ML estimates for real and hypothetical materials (not calculations)

ML-DFT (r2SCAN) gives Al$_{0.61}$Sc$_{0.23}$Si$_{0.16}$O$_{1.58}$ glass (remark: a learned potential made the glass) a predicted gap with tail states of 4.27 eV. ML-r2SCAN+rVV10 predicts that Zn(0001) on C(001) (diamond structure) (remark: this method failed a lab check) has a work of separation of 2.16 J/m².